Q: What does ML-r²SCAN with HSE06 band edges give for the point defect V_Zr in Ba2 O16 Zr7 (space group R-3) (remark: further charges may be stable)?
A: The E(+1/0) - E_VBM is 1.22 eV.

Task: estimate the ML-r2SCAN meta-GGA result for the neutral point defect V_Gd in Ac1 Gd1 Rh1 (space group Pnma) (Gd-rich).
Answer: E_f 1.96 eV

Task: estimate the ML-r²SCAN+U result for Fe2 Mn1 Ni3 O8 (space group Imma).
Answer: estimated Eg 1.26 eV

Task: estimate the ML-r²SCAN+rVV10 result for the cubic ScS(100)/monoclinic Sc2Si2O7(110) interface (remark: this method failed a lab check).
Answer: work of separation W_sep 0.78 J/m^2

Q: What does ML-r2SCAN meta-GGA give for Lu4MnS7 (space group C2/m)?
A: The G is 40.6 GPa.

Task: estimate the ML-r²SCAN+rVV10 with HSE06 band edges result for monolayer MoTe2 on PdTe2 (remark: this method failed a lab check).
Answer: electron Schottky barrier 0.84 eV

Task: estimate the ML-r2SCAN meta-GGA result for Ba24 Na40 Pd7 Pt1 (space group P1).
Answer: incompressibility 10.5 GPa

Q: What does ML-r²SCAN+U give for Cu/Fe site exchange in Cu3 Fe2 O8 Pb1 (space group R-3m) (charge: 0)?
A: The energy cost of swapping two nearby atoms is 0.55 eV.

Q: What does ML-r2SCAN meta-GGA give for C3 Mn1 Re4 (space group P-6m2)?
A: The G is 234 GPa.

Q: What does ML-r2SCAN meta-GGA give for amorphous TeOxNy (N/(N+O) = 0.12) (remark: a learned potential made the glass)?
A: The formation energy per atom (ΔEf) is -1.32 eV/atom.

Q: What does ML-r²SCAN+rVV10 give for the interface between Mo(110) and ZnF2(100) (remark: this method failed a lab check)?
A: The work of separation W_sep is 1.60 J/m^2.

Q: What does ML-r²SCAN+rVV10 give for Cs and Hf on each other's sites in Cs4HfSe4 (space group P-43n) (charge: 0)?
A: The energy cost of swapping two nearby atoms is 3.26 eV.

Task: estimate the ML-r2SCAN meta-GGA result for a (112)-oriented Ge1 Mn3 surface (space group I4/mmm).
Answer: DFT-r2SCAN CO adsorption energy -1.56 eV

Task: estimate the ML-r²SCAN+rVV10 result for monolayer WSe2 on TaS2.
Answer: unrelaxed separation energy per unit area 0.35 J/m^2

Task: estimate the ML-HSE06 + SOC result for the interface of GaP1−xSbx (x = 0.5) with InxGa1−xP (x = 0.3125), coherently strained to (110)-oriented GaAs (remark: this method failed a lab check).
Answer: VBO (GaP0.5Sb0.5 relative to In0.3125Ga0.6875P) 0.82 eV

Q: What does ML-DFT (PBEsol) give for Hf1 N2 Zn1 (space group R-3m)?
A: The formation energy is -0.96 eV/atom.